Estimates for ideal, clean interfaces

Crystal; Functional; Remark; Work of separation [J/m^2]
P42/mnm MoO2(001) on R-3c IrF3(10-11); ML-r²SCAN+rVV10; this method failed a lab check: work of separation; 2.54
Fd-3m LiZn(111) on P6/mmm TaB2(10-11); ML-r²SCAN+rVV10; -; 1.91